ML estimates for possibly hypothetical materials (not simulated directly)

Compound, Functional, Remark, Estimated Tauc gap [eV]
Si0.54Te0.35La0.11Ox glass, ML-r2SCAN with HSE06's shift, a learned potential made the glass; this method failed a lab check, 4.10